Neural-network predictions for materials that may not exist (not calculations):

As2SeZn4 (space group Fd-3m, cubic) by ML-HSEsol => static dielectric constant 23
a-Sc0.7Ca0.3O1.35 on top of gallium nitride by ML-r2SCAN with hybrid band edges (remark: a learned potential made the glass; this method failed a lab check) => electron barrier 1.7 eV
Br5Ca2Na (space group Cmcm, orthorhombic) by ML-r2SCAN+rVV10 => mean electron effective mass 0.5 m_e
Na5YMnCl12 (space group P-1) by ML-r2SCAN+U and HSE06 => static dielectric constant 7